Estimated by a model fitted to DFT

compound & symmetry & case & method & result \\
\hline
InGaZnO4 & P2/m & Sn substituting for In as a nearest neighbour of the Ge_Ga substitutional defect, an ordered alloy & ML-predicted HSE06 & binding energy for Ge_Ga(+1) + Sn_In(+1) → Ge_Ga–Sn_In(+2) -0.36 eV \\
β-Si3N4 & - & one Zn atom in place of a host Si atom and O substituting for N on neighbouring sites & ML-estimated HSE06 & energy gain upon O_N(+1) + Zn_Si(-2) → O_N–Zn_Si(-1) 2.38 eV \\
cubic Y2O3 & Ia-3 & Ti on the Y sublattice and a single Zn atom replacing Y on neighbouring sites & estimated HSE06 & binding energy of the complex formed via Ti_Y(+1) + Zn_Y(0) → Ti_Y–Zn_Y(+1) 0.54 eV \\
monoclinic ZrO2 & P21/c & C at an O site next to an extra, interstitial Na atom & estimated HSE06 & binding energy with pair and constituents neutral 2.58 eV \\
3C-SiC & F-43m & substitutional S on the C site in the first coordination shell of an interstitial Na atom & estimated HSE06 & neutral binding energy -0.4 eV \\
BN & F-43m & W_B-Cl_i complex & ML-HSE06 & association energy for W_B(+1) + Cl_i(0) → W_B–Cl_i(+1) 1.72 eV \\
wurtzite GaN & P63mc & nearest-neighbour configuration of Mo at a site normally held by Ga and the Be_i defect & estimated HSE06 & charge-conserving binding energy for Mo_Ga(0) + Be_i(+2) + e⁻ → Mo_Ga–Be_i(+1) 1.03 eV \\
bulk 2H-MoS2 & - & substitutional Re on the Mo site as a nearest neighbour of substitutional Al on the Mo site & estimated HSE06 & binding energy associated with Al_Mo(-1) + Re_Mo(+1) → Al_Mo–Re_Mo(0) 0.37 eV \\